Predictions of a model fitted to DFT for known or invented materials (not calculations).

crystal & method & remark & result \\
\hline
Ca$_{0.5}$Pb$_{0.5}$HfO$_3$–SrSnO$_3$ heterointerface on BaTiO$_3$(001) & an ML model of a dielectric-dependent hybrid+SOC & this method failed a lab check & E$_c$(SrSnO$_3$) - E$_c$(Ca$_{0.5}$Pb$_{0.5}$HfO$_3$) -1.68 eV \\
β-Al$_{0.5}$In$_{0.25}$Ga$_{1.25}$O$_3$–β-(Al$_{0.25}$Ga$_{0.75}$)$_2$O$_3$ heterointerface on β-Al$_{0.5}$In$_{0.25}$Ga$_{1.25}$O$_3$(010) & an ML model of a dielectric-dependent hybrid+SOC & this method failed a lab check & E$_c$(β-Al$_{0.5}$Ga$_{1.5}$O$_3$) - E$_c$(β-Al$_{0.5}$In$_{0.25}$Ga$_{1.25}$O$_3$) 0.23 eV \\